Values estimated by a neural network for materials that may not exist (not simulated directly):

ML-r2SCAN meta-GGA run on amorphous SiO2–HfO2 dielectric stack incorporating a layer of Ba–Sr–O with cation fractions of 75% Ba and 25% Sr (remark: a learned potential made the glass; this method failed a lab check; the HfO2 is largely crystalline) finished: threshold voltage shift = -1.325 V
ML-r2SCAN meta-GGA run on amorphous SiO2–HfO2 dielectric stack incorporating a layer of Gd–Te–O with cation fractions of 75% Gd and 25% Te (remark: a learned potential made the glass; this method failed a lab check; the HfO2 is largely crystalline) finished: threshold voltage shift = -0.466 V
ML-r2SCAN meta-GGA run on amorphous SiO2/HfO2 with an oxide layer of 50% Sm and 50% Ce (remark: a learned potential made the glass; this method failed a lab check; the HfO2 is largely crystalline) finished: threshold voltage shift = -0.479 V
ML-r2SCAN meta-GGA run on amorphous SiO2–HfO2 dielectric stack incorporating a layer of Bi–Ta–O with cation fractions of 75% Bi and 25% Ta (remark: a learned potential made the glass; this method failed a lab check; the HfO2 is largely crystalline) finished: threshold voltage shift = -0.592 V
ML-r2SCAN meta-GGA run on amorphous SiO2–HfO2 dielectric stack incorporating a layer of Ga–Sc–O with cation fractions of 50% Ga and 50% Sc (remark: a learned potential made the glass; this method failed a lab check; the HfO2 is largely crystalline) finished: threshold voltage shift = -0.034 V
ML-r2SCAN meta-GGA run on amorphous SiO2–HfO2 dielectric stack incorporating a layer of Al–Ta–O with cation fractions of 75% Al and 25% Ta (remark: a learned potential made the glass; this method failed a lab check; the HfO2 is largely crystalline) finished: threshold voltage shift = 0.147 V
ML-r2SCAN meta-GGA run on amorphous SiO2/HfO2 with an oxide layer of 75% Ta and 25% Y (remark: a learned potential made the glass; this method failed a lab check; the HfO2 is largely crystalline) finished: threshold voltage shift = -0.167 V
ML-r2SCAN meta-GGA run on amorphous SiO2/HfO2 with an oxide layer of 75% Sm and 25% Ta (remark: a learned potential made the glass; this method failed a lab check; the HfO2 is largely crystalline) finished: threshold voltage shift = -0.357 V
ML-r2SCAN meta-GGA run on amorphous SiO2–HfO2 dielectric stack incorporating a layer of Sn–Bi–O with cation fractions of 75% Sn and 25% Bi (remark: a learned potential made the glass; this method failed a lab check; the HfO2 is largely crystalline) finished: threshold voltage shift = -0.212 V
ML-r2SCAN meta-GGA run on amorphous SiO2–HfO2 dielectric stack incorporating a layer of Ag–W–O with cation fractions of 50% Ag and 50% W (remark: a learned potential made the glass; this method failed a lab check; the HfO2 is largely crystalline) finished: threshold voltage shift = -0.679 V
ML-r2SCAN meta-GGA run on amorphous SiO2/HfO2 with an oxide layer of 75% Po and 25% Th (remark: a learned potential made the glass; this method failed a lab check; the HfO2 is largely crystalline) finished: threshold voltage shift = -0.820 V
ML-r2SCAN meta-GGA run on amorphous SiO2–HfO2 dielectric stack incorporating a layer of Pb–Ga–O with cation fractions of 75% Pb and 25% Ga (remark: a learned potential made the glass; this method failed a lab check; the HfO2 is largely crystalline) finished: threshold voltage shift = -0.769 V
ML-r2SCAN meta-GGA run on amorphous SiO2/HfO2 with an oxide layer of 75% Ba and 25% Po (remark: a learned potential made the glass; this method failed a lab check; the HfO2 is largely crystalline) finished: threshold voltage shift = -1.342 V
ML-r2SCAN meta-GGA run on amorphous SiO2/HfO2 with an oxide layer of 75% Zr and 25% Dy (remark: a learned potential made the glass; this method failed a lab check; the HfO2 is largely crystalline) finished: threshold voltage shift = -0.156 V
ML-r2SCAN meta-GGA run on amorphous SiO2–HfO2 dielectric stack incorporating a layer of Al–Sn–O with cation fractions of 50% Al and 50% Sn (remark: a learned potential made the glass; this method failed a lab check; the HfO2 is largely crystalline) finished: threshold voltage shift = 0.047 V
ML-r2SCAN meta-GGA run on amorphous SiO2/HfO2 with an oxide layer of 75% Ce and 25% Nd (remark: a learned potential made the glass; this method failed a lab check; the HfO2 is largely crystalline) finished: threshold voltage shift = -0.490 V